{"compound": "Cu2MgGeTe2S2", "space_group": "C2", "method": "ML-DD-r²SCANH with spin-orbit coupling", "DD-r2SCANH minimum direct gap minus fundamental gap [eV]": 0.01}